ML estimates for possibly hypothetical materials (not simulated directly).

## amorphous Zr54P29Ba17 oxide
ML-r2SCAN with HSE06's shift results
remark: a learned potential made the glass; this method failed a lab check
estimated optical band gap (Tauc): 5.5 eV

## rhombohedral KNdTe2(10-14) covered by C15 ZrW2(100)
ML-r2SCAN+rVV10 with HSE06 band edges results
remark: this method failed a lab check; 4f levels left out
electron barrier height: 0.3 eV

## WC-type MoP(0001) on top of cubic Cs2SnCl6(110), lattice match 2
ML-r2SCAN+rVV10 results
remark: this method failed a lab check
work of separation per unit area: 1.4 J/m^2

## Mo2SiB2 (space group P4/mbm), (210) surface
ML-r²SCAN results
electron work function: 4.6 eV

## W2O(AsO4)2 (space group Cmce), neutral O vacancy, O-rich
ML-r²SCAN results
formation energy: 2.9 eV

## AgCuScSe3 (space group P21/m)
ML-r²SCAN results
estimated E_gap: 0.0 eV

## triclinic Fr4Ga2(NH2)(OH)2Cl7 (space group #1), (001) face
ML-r²SCAN results
surface energy γ: 0.1 J/m^2

## cubic Sr3Te2Br2 (space group #199)
ML-r2SCAN+rVV10 results
electron band mass: 0.7 m0

## tetragonal V2RhIr5 (space group #123)
ML-r²SCAN results
ω_p: 5.5 eV

## tetragonal BaCa5Cu4 (space group #123)
ML-r²SCAN results
bulk modulus B: 28 GPa

## trigonal Mg2ScN2H (space group #164), (01-12) face
ML-r²SCAN results
IP: 3.9 eV

## monoclinic Zn2As2O7 (space group #15), Th-on-Zn substitution
ML-DD-RSH-CAM results
remark: further charges may be stable
charge-state transition level (-/0) referenced to the VBM: 5.6 eV